Estimated by a model fitted to DFT

| crystal | functional | remark | W_sep [J m-2] |
|---|---|---|---|
| monoclinic tungsten trioxide-type WO₃(001)/Ag(111) interface | ML-estimated r²SCAN+rVV10 | this method failed a lab check: a work of adhesion's change between two substrates | 0.7 |
| monoclinic BiSe₂(100) with a rhombohedral NaYS₂(101̄4) overlayer | ML-estimated r²SCAN+rVV10 | - | 0.6 |
| monoclinic BiO₂(111) with a cubic ZnS(111)B overlayer | ML-estimated r²SCAN+rVV10 | - | 1 |
| rhombohedral PdCoO₂(011̄5) with a hexagonal Y₅Ge₃(0001) overlayer | ML-estimated r²SCAN+rVV10 | - | 4 |
| R-3m Ba2NF(10-14) on P-4m2 AlInP2(001) [zincblende (100)] | ML-estimated r²SCAN+rVV10 | - | 1.3 |
| chalcopyrite MgGeAs₂(001) with a cubic InAs(100) overlayer | ML-estimated r²SCAN+rVV10 | - | 2.9 |
| cubic MgSe₂(110) with a C49 ZrSi₂(010) overlayer | ML-estimated r²SCAN+rVV10 | this method failed a lab check: work of separation | 2.4 |
| β-W(111) with a cubic YZn(100) overlayer | ML-estimated r²SCAN+rVV10 | - | 4.2 |
| rock salt-type VN(110)/Tl(0001) interface | ML-estimated r²SCAN+rVV10 | this method has passed no lab check, and failed one on pairs that react | 1.4 |
| P4/mmm FePt(001) on Pnma NiGe(001) | ML-estimated r²SCAN+rVV10 | - | 3.3 |
| CrB-type NbB(010)/Au(001) interface | ML-estimated r²SCAN+rVV10 | this method has passed no lab check, and failed one on pairs that react | 3.8 |
| hexagonal Zr(101̄0) with an AlB2-type ThNi₂(0001) overlayer | ML-estimated r²SCAN+rVV10 | - | 4.5 |
| rhombohedral GaBO₃(101̄1) with a cubic SrTe(100) overlayer | ML-estimated r²SCAN+rVV10 | - | 1.1 |
| rhombohedral RbSmO₂(101̄1) with a TiSi₂(001) [Cmcm] overlayer | ML-estimated r²SCAN+rVV10 | this method failed a lab check: work of separation | 0.9 |
| fcc Ag(111) with a cubic ZrN(100) overlayer | ML-estimated r²SCAN+rVV10 | - | 1.7 |
| rhombohedral RbTmS₂(0001) with a tetragonal BaS₃(001) overlayer | ML-estimated r²SCAN+rVV10 | - | 0.3 |